BiNb7O19 in P-6c2 was studied in ML-r2SCAN+rVV10, where its G-modulus equals 41.4 GPa.
Y10Ti3Ir3Rh7W3 in P3m1 was studied in ML-r²SCAN, where its G-modulus equals 51 GPa.
Sr3NbAl9B5 in I-4m2 was studied in ML-r²SCAN, where its G-modulus equals 68 GPa.
Within ML-r²SCAN, BaAl3Zn3Ga2 in I4mm is found to have a G-modulus of 40.2 GPa.